Output of a DFT surrogate for materials that may not exist (not first-principles results)

ML-r2SCAN predicts that Au1 Ru2 Y4 (P4/mmm) has a Drude plasma frequency of 3.97 eV.